These calculated values have been blurred a little, so none is exact

When Sn at a Hf site beside S at an O site in monoclinic HfO2 is calculated with approximate HSE06 (remark: a level of S_O–Sn_Hf may be missing), the (+4/+2) level measured from the valence band maximum is 1.75 eV.
We ran approximate HSE06 on the Cl_C substitutional defect with a vacant Si site as its nearest neighbour in 4H-SiC and found that its +2/+1 charge-state transition energy above the VBM is 0.97 eV.